Neural-network predictions for real and hypothetical materials (not simulated directly):

Task: estimate the ML-r²SCAN result for Cs2SiB4O9 (C2).
Answer: m_e* 0.54 m₀